Output of a DFT surrogate for materials that may not exist (not calculations)

crystal	symmetry	theory	remark	result
tetragonal Ca2Ta6CoNiB3	#119	ML-PBEsol	-	K0 124 GPa
triclinic SrLaCuOsO6	#1	ML-r2SCAN, quasi-harmonic to first order	-	direction-averaged linear expansion coefficient αL(300 K) computed with the r2SCAN functional 9.2 ×10⁻⁶ K⁻¹
a-Fe74Ni18P8	-	ML-r2SCAN	a learned potential made the glass	mass density 7.65 g/cm³
melt-quenched amorphous 74.2SiO2-18.9La2O3-6.9Al2O3 (mol%)	-	ML-r2SCAN	a learned potential made the glass	energy of formation per atom -3.20 eV atom⁻¹
HfO2(100) (P42/nmc) contacted by PtCoO2(01-12) (R-3m)	-	ML-r2SCAN+rVV10 with HSE06 band edges	this method failed a lab check	n-type SBH 3.53 eV
K2CdSn	P63/mmc	ML-r2SCAN	-	formation enthalpy -0.27 eV atom⁻¹
(001)-oriented tetragonal UMo4Al8 surface	#139	ML-r2SCAN	-	workfunction 3.85 eV
tetragonal Ca3Co4Sb2Te12	#81	ML-r2SCAN+rVV10	-	κL (avg., isotopically pure, 300 K, r2SCAN-BTE) 0.54 W m-1 K-1
monoclinic La2NdAu3O9	#7	ML-r2SCAN+U	-	formation enthalpy -2.13 eV atom⁻¹
HfNi gate on a-HfO2, with 2 O/nm² at the interface	-	ML-r2SCAN	a learned potential made the glass; this method failed a lab check	effective work function of the metal on the dielectric 3.65 eV
Tb2OSeS	C2/m	ML-r2SCAN+rVV10	-	valence-band hole effective mass 0.85 m₀
tetragonal Ca2Al20RuRh9	#139	ML-r2SCAN	-	formation enthalpy -0.82 eV atom⁻¹